Properties predicted by machine learning for materials that may not exist (not calculations).

Q: What does an ML model of a dielectric-dependent hybrid + spin-orbit coupling give for the β-Al0.5In0.5GaO3/β-AlIn0.25Ga0.75O3 interface, pseudomorphic on β-AlGaO3(001) (remark: this method failed a lab check)?
A: The conduction band offset E_c(β-AlIn0.25Ga0.75O3) − E_c(β-Al0.5In0.5GaO3) is 0.7 eV.

Task: estimate the ML model of a dielectric-dependent hybrid + spin-orbit coupling result for β-Al1.25Ga0.75O3/β-Al0.5Ga1.5O3 on β-In0.25Ga1.75O3(001) (remark: this method failed a lab check).
Answer: conduction band offset E_c(β-Al0.5Ga1.5O3) − E_c(β-Al1.25Ga0.75O3) -0.7 eV

Task: estimate the ML model of a dielectric-dependent hybrid + spin-orbit coupling result for KTaO3/NaSbO3 on PbHf0.5Ge0.5O3(001) (remark: this method failed a lab check).
Answer: conduction band offset E_c(NaSbO3) − E_c(KTaO3) -1.4 eV

Task: estimate the ML model of a dielectric-dependent hybrid + spin-orbit coupling result for the β-Al1.25In0.5Ga0.25O3/β-Al0.5Ga1.5O3 interface, pseudomorphic on β-In0.25Ga1.75O3(001) (remark: this method failed a lab check).
Answer: conduction band offset E_c(β-Al0.5Ga1.5O3) − E_c(β-Al1.25In0.5Ga0.25O3) -0.2 eV

Task: estimate the ML model of a dielectric-dependent hybrid + spin-orbit coupling result for the SrHf0.25Ti0.75O3/CaSnO3 interface, pseudomorphic on Ba0.5Ca0.5TiO3(001) (remark: this method failed a lab check).
Answer: conduction band offset E_c(CaSnO3) − E_c(SrHf0.25Ti0.75O3) 0.5 eV

Task: estimate the ML model of a dielectric-dependent hybrid + spin-orbit coupling result for the Ba0.5Pb0.5Hf0.25Sn0.75O3/PbZr0.25Ti0.75O3 interface, pseudomorphic on PrScO3(001) (remark: this method failed a lab check).
Answer: conduction band offset E_c(PbZr0.25Ti0.75O3) − E_c(Ba0.5Pb0.5Hf0.25Sn0.75O3) -1.0 eV

Task: estimate the ML model of a dielectric-dependent hybrid + spin-orbit coupling result for β-Al0.25Ga1.75O3/β-Ga2O3 on β-Al1.5In0.25Ga0.25O3(010) (remark: this method failed a lab check).
Answer: conduction band offset E_c(β-Ga2O3) − E_c(β-Al0.25Ga1.75O3) -0.3 eV

Task: estimate the ML model of a dielectric-dependent hybrid + spin-orbit coupling result for the LaScO3/SrHf0.25Sn0.75O3 interface, pseudomorphic on BaTiO3(001) (remark: this method failed a lab check).
Answer: conduction band offset E_c(SrHf0.25Sn0.75O3) − E_c(LaScO3) -1.4 eV

Q: What does an ML model of a dielectric-dependent hybrid + spin-orbit coupling give for the La0.5Y0.5Ga0.25Sc0.75O3/SrSnO3 interface, pseudomorphic on NaNbO3(001) (remark: this method failed a lab check)?
A: The conduction band offset E_c(SrSnO3) − E_c(La0.5Y0.5Ga0.25Sc0.75O3) is -2.6 eV.

Task: estimate the ML model of a dielectric-dependent hybrid + spin-orbit coupling result for the KTa0.75Sb0.25O3/K0.5Na0.5TaO3 interface, pseudomorphic on K0.5Ag0.5NbO3(001) (remark: this method failed a lab check).
Answer: conduction band offset E_c(K0.5Na0.5TaO3) − E_c(KTa0.75Sb0.25O3) 0.0 eV

Task: estimate the ML model of a dielectric-dependent hybrid + spin-orbit coupling result for the K0.5Ag0.5NbO3/Ba0.5Ca0.5Sn0.75Ti0.25O3 interface, pseudomorphic on LSAT(001) (remark: this method failed a lab check).
Answer: conduction band offset E_c(Ba0.5Ca0.5Sn0.75Ti0.25O3) − E_c(K0.5Ag0.5NbO3) 1.8 eV

Task: estimate the ML model of a dielectric-dependent hybrid + spin-orbit coupling result for the LaAlO3/KNbO3 interface, pseudomorphic on PbTiO3(001) (remark: this method failed a lab check).
Answer: conduction band offset E_c(KNbO3) − E_c(LaAlO3) -2.5 eV